## amorphous La50Ga50 oxynitride with 5% N
ML-r²SCAN with HSE06's shift results
remark: a learned potential made the glass; this method failed a lab check
estimated Tauc-plot optical bandgap: 4.13 eV

## amorphous Lu75Ca14Ni11 oxide
ML-r²SCAN with HSE06's shift results
remark: a learned potential made the glass; this method failed a lab check
estimated Tauc-plot optical bandgap: 4.41 eV

## glassy Ta-Ba-Y-Al-O (cation ratio Ta:Ba:Y:Al = 50:25:13:12)
ML-r²SCAN with HSE06's shift results
remark: a learned potential made the glass; this method failed a lab check
estimated Tauc-plot optical bandgap: 5.12 eV

## glassy Si-Ge-Mg-O (cation ratio Si:Ge:Mg = 62:20:18)
ML-r²SCAN with HSE06's shift results
remark: a learned potential made the glass; this method failed a lab check
estimated Tauc-plot optical bandgap: 5.45 eV

## amorphous Si69B18Mg10Al3 oxide
ML-r²SCAN with HSE06's shift results
remark: a learned potential made the glass; this method failed a lab check
estimated Tauc-plot optical bandgap: 7.28 eV

## glassy germanium-arsenic-tellurium (24 at.% Ge, 23 at.% As and 53 at.% Te)
ML-r²SCAN with HSE06's shift results
remark: a learned potential made the glass; this method failed a lab check
estimated Tauc-plot optical bandgap: 0.61 eV

## glassy Si-doped B2O3 (14 cation % Si)
ML-r²SCAN with HSE06's shift results
remark: a learned potential made the glass; this method failed a lab check
estimated Tauc-plot optical bandgap: 8.03 eV

## amorphous Te58Sr31Na11 oxide
ML-r²SCAN with HSE06's shift results
remark: a learned potential made the glass; this method failed a lab check
estimated Tauc-plot optical bandgap: 3.79 eV